Ce3La5 [Cmcm] was studied in ML-DFT-r2SCAN, where its ω<sub>p</sub>,max equals 2.85 eV.
AsGa<sub>2</sub>IrZn [C2/m, No. 12] was studied in ML-DFT-r2SCAN, where its ω<sub>p</sub>,max equals 4.57 eV.
Within ML-DFT-r2SCAN, C<sub>3</sub>Ga<sub>4</sub>N<sub>6</sub>Zr<sub>14</sub> [R-3m, No. 166] is found to have an ω<sub>p</sub>,max of 2.90 eV.
Within ML-DFT-r2SCAN, NiRu<sub>2</sub>Sc<sub>6</sub> [Fmmm, No. 69] is found to have an ω<sub>p</sub>,max of 2.87 eV.
Ta2GeSe [P63/mmc] was studied in ML-DFT-r2SCAN, where its ω<sub>p</sub>,max equals 3.45 eV.
La9Ga24Ni4Pd2Rh21 [Pmm2] was studied in ML-DFT-r2SCAN, where its ω<sub>p</sub>,max equals 4.12 eV.
Within ML-DFT-r2SCAN, GaPt<sub>2</sub>Sc [Cmcm, No. 63] is found to have an ω<sub>p</sub>,max of 5.34 eV.
B<sub>17</sub>Sc<sub>2</sub> [R-3m, No. 166] was studied in ML-DFT-r2SCAN, where its ω<sub>p</sub>,max equals 4.38 eV.
Within ML-DFT-r2SCAN, Hf4ZnCoTc2 [Pmmm] is found to have an ω<sub>p</sub>,max of 3.62 eV.
Within ML-DFT-r2SCAN, MgZr5Fe6 [C2/m] is found to have an ω<sub>p</sub>,max of 3.30 eV.
MoZnZr<sub>2</sub> [P4/mmm, No. 123] was studied in ML-DFT-r2SCAN, where its ω<sub>p</sub>,max equals 5.24 eV.
Au<sub>4</sub>CaMg<sub>2</sub>SiZn<sub>2</sub> [P2/m, No. 10] was studied in ML-DFT-r2SCAN, where its ω<sub>p</sub>,max equals 5.90 eV.
Within ML-DFT-r2SCAN, Y4RuAu8 [Cm] is found to have an ω<sub>p</sub>,max of 3.47 eV.
Within ML-DFT-r2SCAN, GaInSi<sub>4</sub>Zr<sub>4</sub> [P4/mbm, No. 127] is found to have an ω<sub>p</sub>,max of 2.66 eV.
S<sub>12</sub>Sb<sub>2</sub>Se<sub>3</sub>Ta<sub>6</sub>Te [P3m1, No. 156] was studied in ML-r²SCAN+rVV10, where its ω<sub>p</sub>,max equals 2.73 eV.
Within ML-DFT-r2SCAN, PdGeSi [P21/c] is found to have an ω<sub>p</sub>,max of 5.54 eV.
AgCa<sub>2</sub>Cu<sub>3</sub>Zn<sub>4</sub> [P-4m2, No. 115] was studied in ML-DFT-r2SCAN, where its ω<sub>p</sub>,max equals 6.32 eV.
B<sub>4</sub>HfRh<sub>4</sub> [P4<sub>2</sub>/nmc, No. 137] was studied in ML-DFT-r2SCAN, where its ω<sub>p</sub>,max equals 4.00 eV.
Sr6La6In3Cu2Ni11Ge12 [I4/mmm] was studied in ML-DFT-r2SCAN, where its ω<sub>p</sub>,max equals 3.51 eV.
Au<sub>8</sub>In<sub>2</sub>Mo [Immm, No. 71] was studied in ML-DFT-r2SCAN, where its ω<sub>p</sub>,max equals 4.81 eV.
Within ML-DFT-r2SCAN, Hf5Mn3 [P4/mmm] is found to have an ω<sub>p</sub>,max of 4.08 eV.
Within ML-DFT-r2SCAN, Fe<sub>4</sub>Ni<sub>7</sub>Pd [P-1, No. 2] is found to have an ω<sub>p</sub>,max of 5.77 eV.
Within ML-r²SCAN+U, La<sub>2</sub>O<sub>9</sub>SrTa<sub>3</sub> [P-3m1, No. 164] is found to have an ω<sub>p</sub>,max of 3.57 eV.
Fe<sub>2</sub>B (iron hemiboride) [I4/mcm, No. 140] was studied in ML-DFT-r2SCAN, where its ω<sub>p</sub>,max equals 4.71 eV.
Within ML-DFT-r2SCAN, CeRh12B6 [R-3m] is found to have an ω<sub>p</sub>,max of 3.14 eV.
Within ML-DFT-r2SCAN, Y3CaRhPt2Zn2 [Amm2] is found to have an ω<sub>p</sub>,max of 3.84 eV.
Within ML-DFT-r2SCAN, Au<sub>3</sub>Er<sub>3</sub>Zn<sub>8</sub> [Immm, No. 71] is found to have an ω<sub>p</sub>,max of 4.83 eV.
Ti5Th4Zn [P4/mmm] was studied in ML-DFT-r2SCAN, where its ω<sub>p</sub>,max equals 3.31 eV.
Within ML-DFT-r2SCAN, C<sub>2</sub>CdSc<sub>3</sub> [P6<sub>3</sub>/mmc, No. 194] is found to have an ω<sub>p</sub>,max of 3.79 eV.
Pt<sub>2</sub>TaZn<sub>2</sub> [Cmmm, No. 65] was studied in ML-DFT-r2SCAN, where its ω<sub>p</sub>,max equals 6.26 eV.
P<sub>3</sub>Se<sub>4</sub>Te<sub>4</sub>Y<sub>6</sub> [P312, No. 149] was studied in ML-r²SCAN+rVV10, where its ω<sub>p</sub>,max equals 3.04 eV.
Ca<sub>18</sub>Cu<sub>4</sub>NiRh<sub>2</sub>Zn<sub>2</sub> [Pmm2, No. 25] was studied in ML-DFT-r2SCAN, where its ω<sub>p</sub>,max equals 2.55 eV.